Surrogate-model predictions

* HfO$_2$ (Pca2$_1$, orthorhombic), $\mathrm{La_{Hf}}$–$\mathrm{Cr_{i}}$ complex: ML-predicted HSE06 E$_{bind}$ for $\mathrm{La_{Hf}}$′ + $\mathrm{Cr_{i}}$′′ -> ($\mathrm{La_{Hf}}$-$\mathrm{Cr_{i}}$)′′′ (> 0 is attractive) 0.2 eV